| formula | method | remark | unrelaxed work of separation [J/m²] |
|---|---|---|---|
| La3Al/a-ZrO2 | ML-DFT (r2SCAN) | a learned potential made the glass | 3.66 |
| La3Pt on amorphous SiO2 | ML-DFT (r2SCAN) | a learned potential made the glass | 2.75 |
| BaTa/a-SiO2 | ML-DFT (r2SCAN) | a learned potential made the glass | 2.51 |
| Ti3V/a-Al2O3, with 2 interfacial O atoms per nm² | ML-DFT (r2SCAN) | a learned potential made the glass | 3.54 |